- Ti₅Al₂C₃(0001) on a monoclinic gallium oxide (100) substrate: ML-r2SCAN+rVV10 (remark: this method failed a lab check) ideal work of separation (W_sep) 2.97 J m-2
- CaPdF₆(01-12) on a terbium phosphate (110) substrate: ML-r2SCAN+rVV10 (remark: this method failed a lab check) ideal work of separation (W_sep) 0.78 J m-2
- Pnma Ir3Si4(100) on P4/nmm BiOI(001): ML-r2SCAN+rVV10 (remark: this method failed a lab check) ideal work of separation (W_sep) 0.44 J m-2
- I41md NbP(001) on C2/c Bi2Se3O10(100): ML-r2SCAN+rVV10 (remark: this method failed a lab check) ideal work of separation (W_sep) 4.03 J m-2
- Pmc21 ScAlN2(010) [wurtzite (10-10)] on Pm-3m SrTiO3(110): ML-r2SCAN+rVV10 (remark: this method failed a lab check) ideal work of separation (W_sep) 1.49 J m-2
- MgO₂H₂(0001) on a dicobalt boride (211) substrate: ML-r2SCAN+rVV10 (remark: this method failed a lab check) ideal work of separation (W_sep) 0.51 J m-2
- Ti₅Se₄(100) on a cubic tantalum nitride (100) substrate, fit 2: ML-r2SCAN+rVV10 (remark: this method failed a lab check) ideal work of separation (W_sep) 0.95 J m-2
- germanium(110) on a Ba₂ZrO₄(001) substrate: ML-r2SCAN+rVV10 (remark: this method failed a lab check) ideal work of separation (W_sep) 0.77 J m-2
- YRh₂(110) on a Zn₃Mo₂O₉(10-2) substrate: ML-r2SCAN+rVV10 (remark: this method failed a lab check) ideal work of separation (W_sep) 2.20 J m-2
- Ru₄Si₃(001) on a calcium tungstate (101) substrate: ML-r2SCAN+rVV10 (remark: this method failed a lab check) ideal work of separation (W_sep) 0.86 J m-2
- lutetium titanate (100) on a zinc aluminum selenide (100) substrate: ML-r2SCAN+rVV10 (remark: this method failed a lab check) ideal work of separation (W_sep) 0.76 J m-2
- trigonal lanthanum oxide (0001) on a MgCu₂(100) substrate: ML-r2SCAN+rVV10 (remark: this method failed a lab check) ideal work of separation (W_sep) 1.29 J m-2